These calculated values have been blurred a little, so none is exact.

Here the electron barrier from the lower sheet into the upper for the PtTe$_{2}$/HfSe$_{2}$ vdW heterojunction (remark: unreliable, as it has next to no gap) is given by approximate r2SCAN+rVV10 with HSE06 band edges as about 0.45 eV.
For the segregation energy (from the interior of Si) for substitutional Mg on Ge or Si sites at the Si/Si$_{0.75}$Ge$_{0.25}$(001) heterointerface (1.66×10¹⁴/cm²) (remark: the alloy is an ordered stand-in), the approximate r²SCAN value is about -0.23 eV.
The table lists the approximate HSE06 metastable transition level below conduction band (-1/-2) for the Zr–vacancy complex (Zr$_{In}$–V$_{In}$) in cubic In$_{2}$O$_{3}$ as 1.3 eV.
For the binding energy (positive if they attract) (between neutral defects) of the O–vacancy complex (O$_{As}$–V$_{Al}$) in zinc blende AlAs (F$\bar{4}$3m) (remark: v_Al can rearrange into a lower defect), approximate HSE06 yields about 2.6 eV.
Within approximate r2SCAN with HSE06 band edges, the electron barrier for NbNi$_{3}$ on a BeTe(110) substrate (remark: this method failed its lab check) comes to about 1.73 eV.
Evaluating the transition level below conduction band (-1/-3) for the C–H complex (C$_{O}$–H$_{i}$) in low quartz (SiO$_{2}$) (remark: the host may rearrange around C_O–H_i(-3); C_O–H_i(-3) may not be converged; at or just beyond a band edge in HSE06) with approximate HSE06 gives -0.80 eV.
Our approximate HSE06 estimate of the metastable transition level below conduction band (+3/+2) for the C–La complex (C$_{O}$–La$_{Hf}$) in HfZrO$_{4}$ (Pc, modeled as an ordered alloy) (remark: C_O–La_Hf(+3) may not be converged) is 2.63 eV.
The segregation energy (from the interior of Si) that approximate r²SCAN assigns to interstitial F at the Si/Si$_{0.75}$Ge$_{0.25}$(001) interface (1.66×10¹⁴/cm²) (remark: the alloy is an ordered stand-in) is 0.02 eV.
When interstitial Ag (Ag$_{i}$) diffusion in hexagonal BN (1+ charge state) is treated with approximate HSE06, the migration barrier (within the (0 0 1) plane) is 0.48 eV.
Based on approximate HSE06, the binding energy (positive if they attract) (between neutral defects) for the Al–B complex (Al$_{Ga}$–B$_{Ga}$) in wurtzite GaN (P6$_{3}$mc) is estimated at about -0.13 eV.
System: the Si–vacancy complex (Si$_{Hf}$–V$_{O}$) in zircon-type HfSiO$_{4}$; functional: approximate PBE0; transition level above valence band (-1/-2): 5.51 eV.
The approximate r²SCAN migration barrier (along [1 0 0]) for interstitial Li (Li$_{i}$) diffusion in ordered ferroelectric HfZrO$_{4}$ (1+ charge state) is about 0.9 eV.
Approximate r²SCAN | interstitial C (C$_{i}$) diffusion in bixbyite Sc$_{2}$O$_{3}$ (2- charge state) | migration barrier (in all three dimensions) | about 1.84 eV
For Mg on B's site next to Mg on B's site in h-BN (P63/mmc) (remark: Mg_B–Mg_B can rearrange into a lower defect), approximate HSE06 gives the transition level above valence band (0/-2) as 3.0 eV.
[approximate HSE06] The binding energy (positive if they attract) (between neutral defects) for the Sn–F complex (Sn$_{Ga}$–F$_{i}$) in wurtzite GaN (remark: F_i can rearrange into a lower defect) is about 3.17 eV.
Result for As_Ge at the a-Ti$_{0.50}$(Si,Ge)0.50/Si$_{0.5}$Ge$_{0.5}$ contact (plane 1, site 2, 2 Ge + 2 Si neighbours, sample 7), approximate r2SCAN (VASP, relaxed, k points: 4) level, shift of the electron barrier: about -0.22 eV.
With the approximate HSE06 functional, the binding energy (positive if they attract) (Cl_S(+1) + H_i(+1) → Cl_S–H_i(+2)) for the Cl–H complex (Cl$_{S}$–H$_{i}$) in 2H-MoS$_{2}$ (P6$_{3}$/mmc) works out to -0.25 eV.
